Surrogate-model predictions for materials that may not exist (not calculations)

Cd(101̄0)/MoSSe monolayer (S side down) contact
functional: ML-r²SCAN+rVV10 with HSE06 band edges
remark: this method failed a lab check
electron barrier: 0.27 eV